At the ML-r²SCAN with HSE06 band edges level, ZnO(0001) covered by AuPb2 (remark: this method failed a lab check) shows an electron injection barrier of -0.4 eV.